Estimates from a network trained on simulations (not calculations):

Er2Te3O12 (C2/c); ML-r²SCAN; bulk modulus 118 GPa
face-centered cubic Mg, Sc in dilute solid solution; ML-r²SCAN; heat of solution from its element 0.1 eV
rhombohedral PbSe<sub>2</sub>(01-18) (R-3m, rhombohedral), from the bulk band edges; ML-HSE; ionization potential 5.7 eV
tetragonal B<sub>5</sub>Se<sub>3</sub>(110) (P4/ncc, tetragonal); ML-r²SCAN; surface energy 0.3 J/m²
orthorhombic InI<sub>2</sub> (Pnna, orthorhombic); ML-r2SCAN+rVV10; mean electron mass 0.7 electron masses
tetragonal BaPt<sub>2</sub>As<sub>2</sub>(101) (P4/nmm, tetragonal); ML-r²SCAN; work function 3.3 eV
wolframite-type ZnWO<sub>4</sub> (010)–AgMg (110) interface; ML-r2SCAN+rVV10 with HSE06 band edges; electron barrier 0.4 eV
NaAgTe (F-43m), temperature: 300; ML-r2SCAN+rVV10; mean lattice thermal conductivity with one isotope of each element at 300 K by the Boltzmann equation in r2SCAN 0.8 W/(m K)